A fitted model's guesses for materials that may not exist (not calculations)

ML-r²SCAN with HSE06's shift run on a-Pb0.61Hf0.39Ox (remark: a learned potential made the glass; this method failed a lab check) finished: predicted Tauc gap energy E_T = 2.97 eV
ML-r²SCAN with HSE06's shift run on a-In0.74Sn0.16W0.1Ox (remark: a learned potential made the glass; this method failed a lab check) finished: predicted Tauc gap energy E_T = 2.75 eV
ML-r²SCAN with HSE06's shift run on a-Si-B-O-N (cation ratio Si:B = 57:43, N/(N+O) = 0.5) (remark: a learned potential made the glass; this method failed a lab check) finished: predicted Tauc gap energy E_T = 5.00 eV
ML-r²SCAN with HSE06's shift run on a-Si-B-Al-O-N (cation ratio Si:B:Al = 78:18:4, N/(N+O) = 0.5) (remark: a learned potential made the glass; this method failed a lab check) finished: predicted Tauc gap energy E_T = 5.08 eV
ML-r²SCAN with HSE06's shift run on a-Ge–As–Sb–S (21 at.% Ge, 6 at.% As, 15 at.% Sb and 58 at.% S) (remark: a learned potential made the glass; this method failed a lab check) finished: predicted Tauc gap energy E_T = 1.80 eV
ML-r²SCAN with HSE06's shift run on a-Hf-La-Sr-O-N (cation ratio Hf:La:Sr = 54:41:5, N/(N+O) = 0.65) (remark: a learned potential made the glass; this method failed a lab check) finished: predicted Tauc gap energy E_T = 2.89 eV
ML-r²SCAN with HSE06's shift run on amorphous W37In32Sn19Lu12 oxide (remark: a learned potential made the glass; this method failed a lab check) finished: predicted Tauc gap energy E_T = 3.87 eV
ML-r²SCAN with HSE06's shift run on a-Ba0.42Hf0.34La0.19Ge0.05Ox (remark: a learned potential made the glass; this method failed a lab check) finished: predicted Tauc gap energy E_T = 5.06 eV
ML-r²SCAN with HSE06's shift run on a-Ti–Te–S (26 at.% Ti, 55 at.% Te and 19 at.% S) (remark: a learned potential made the glass; this method failed a lab check) finished: predicted Tauc gap energy E_T = 1.01 eV
ML-r²SCAN with HSE06's shift run on a-Nb-O-N (N/(N+O) = 0.56) (remark: a learned potential made the glass; this method failed a lab check) finished: predicted Tauc gap energy E_T = 2.82 eV
ML-r²SCAN with HSE06's shift run on amorphous Hf76Zr19Al5 oxynitride with 42% N (remark: a learned potential made the glass; this method failed a lab check) finished: predicted Tauc gap energy E_T = 3.32 eV
ML-r²SCAN with HSE06's shift run on a-Al0.72Ba0.28Ox (remark: a learned potential made the glass; this method failed a lab check) finished: predicted Tauc gap energy E_T = 5.42 eV
ML-r²SCAN with HSE06's shift run on a-Y-Si-O-N (cation ratio Y:Si = 65:35, N/(N+O) = 0.4) (remark: a learned potential made the glass; this method failed a lab check) finished: predicted Tauc gap energy E_T = 3.97 eV
ML-r²SCAN with HSE06's shift run on amorphous Al60Sc22La18 oxide (remark: a learned potential made the glass; this method failed a lab check) finished: predicted Tauc gap energy E_T = 5.96 eV
ML-r²SCAN with HSE06's shift run on a-Si0.74B0.22Li0.04Ox (remark: a learned potential made the glass; this method failed a lab check) finished: predicted Tauc gap energy E_T = 8.06 eV
ML-r²SCAN with HSE06's shift run on amorphous Pb85B15 oxide (remark: a learned potential made the glass; this method failed a lab check) finished: predicted Tauc gap energy E_T = 2.80 eV
ML-r²SCAN with HSE06's shift run on amorphous tellurium silicon oxide (Si/(Te+Si) = 0.35) (remark: a learned potential made the glass; this method failed a lab check) finished: predicted Tauc gap energy E_T = 3.70 eV
ML-r²SCAN with HSE06's shift run on amorphous Al55Ta28Sr17 oxide (remark: a learned potential made the glass; this method failed a lab check) finished: predicted Tauc gap energy E_T = 5.20 eV
ML-r²SCAN with HSE06's shift run on a-Hf-Si-Zr-O-N (cation ratio Hf:Si:Zr = 71:19:10, N/(N+O) = 0.35) (remark: a learned potential made the glass; this method failed a lab check) finished: predicted Tauc gap energy E_T = 3.68 eV
ML-r²SCAN with HSE06's shift run on amorphous Si95Sr5 oxynitride with 39% N (remark: a learned potential made the glass; this method failed a lab check) finished: predicted Tauc gap energy E_T = 5.27 eV
ML-r²SCAN with HSE06's shift run on a-Ta0.73Zn0.27Ox (remark: a learned potential made the glass; this method failed a lab check) finished: predicted Tauc gap energy E_T = 4.71 eV
ML-r²SCAN with HSE06's shift run on a-Si0.73Ta0.21B0.06Ox (remark: a learned potential made the glass; this method failed a lab check) finished: predicted Tauc gap energy E_T = 5.51 eV
ML-r²SCAN with HSE06's shift run on amorphous zirconium tellurium oxide (Te/(Zr+Te) = 0.49) (remark: a learned potential made the glass; this method failed a lab check) finished: predicted Tauc gap energy E_T = 3.90 eV
ML-r²SCAN with HSE06's shift run on a-Al–Se (9 at.% Al and 91 at.% Se) (remark: a learned potential made the glass; this method failed a lab check) finished: predicted Tauc gap energy E_T = 1.41 eV